La2SiO5(100)/MoSe2(0001) heterojunction by ML-r2SCAN+rVV10 with HSE06 band edges → valence offset (film less substrate) -1.01 eV